Surrogate-model predictions

Crystal & Space group & Case & Theory & Result \\
\hline
zinc-blende InP & F-43m & complex of a single Mn interstitial and Li substituting for In at nearest-neighbour separation & surrogate HSE06 & binding energy of the pair in charge state 0 1.98 eV \\
silicon & - & substitutional Zn on the Si site paired with substitutional Sb on the Si site at nearest-neighbour distance & estimated HSE06 & charge-neutral pair binding energy 1.69 eV \\
β-Ga2O3 & - & Y atom occupying a Ga site beside a Mo_Ga substitution & surrogate HSE06 & energy gain upon Mo_Ga(0) + Y_Ga(0) → Mo_Ga–Y_Ga(0) 0.07 eV \\
zinc-blende SiGe & F-43m & Ga on Ge's site next to In on Ge's site, an ordered alloy & ML-predicted HSE06 & binding energy (positive if they attract) (between neutral defects) 0.02 eV \\
tetragonal SrTiO3 & - & Al on Ti's site next to Mg on Ti's site & ML-HSE06 & binding energy of the pair in charge state -3 -0.14 eV \\
polar orthorhombic HfO2 & - & V_Hf vacancy beside W on the Hf site & ML-HSE06 & complex binding energy for total charge -8 -1.49 eV \\
c-BN & - & F on N's site next to interstitial F & ML-HSE06 & energy lowering upon pairing, F_N(+2) + F_i(-1) → F_N–F_i(+1) 4.22 eV \\
bromellite (BeO) & - & F on O's site next to interstitial Na & estimated HSE06 & neutral-state association energy 3.22 eV \\
α-Al2O3 & - & Li on Al's site next to N on O's site & estimated HSE06 & fixed-charge binding energy for Li_Al(-2) + N_O(-1) → Li_Al–N_O(-3) -1.43 eV \\
zinc-blende GaAs & F-43m & first-neighbour pair formed by the Be interstitial and As at a site normally held by Ga & ML-estimated HSE06 & stabilization energy of the pair in As_Ga(0) + Be_i(+2) → As_Ga–Be_i(+2) 0.82 eV \\
alpha-quartz SiO2 & P3221 & complex of an extra Na atom between lattice sites and Sr occupying one Si site at nearest-neighbour separation & ML-estimated HSE06 & binding energy (positive if they attract) (between neutral defects) 6.94 eV \\
bulk 2H-WS2 & - & Be_W-S_i complex & estimated HSE06 & reaction energy gain for Be_W(-3) + S_i(0) → Be_W–S_i(-3) 0.73 eV \\